compound	functional	remark	electron Schottky barrier [eV]
Fm-3m Ir(110) on F-43m SiGe(110)	ML-r2SCAN+rVV10 with HSE06 band edges	this method failed a lab check	0.74